Approximate values from a learned model for real and hypothetical materials (not simulated directly)

At the ML-hybrid DFT (HSE06) level, the (10-10) surface of CsRbAuH3 (P63/mmc) (from the bulk band edges) shows an IP of 3.65 eV.
At the ML-r2SCAN+U+rVV10 level, Cr3V5O12 (I2_13) shows a shear modulus μ of 84 GPa.